Crystal; Functional; Remark; Threshold-voltage change (ΔVTH) [V]
stack with a mixed oxide of barium (75%) and terbium (25%) between amorphous SiO₂ and amorphous HfO₂; ML-r²SCAN; "a learned potential made the glass; this method failed a lab check; the HfO2 is largely crystalline"; -1.164
stack with a mixed oxide of barium (75%) and carbon (25%) between amorphous SiO₂ and amorphous HfO₂; ML-r²SCAN; "a learned potential made the glass; this method failed a lab check; the HfO2 is largely crystalline"; -1.288